monoclinic Cs₄U₂SO₃F₈ (space group Pm) by ML-hybrid DFT (HSE06) → estimated direct gap E_g,dir with spin-orbit coupling included 3.03 eV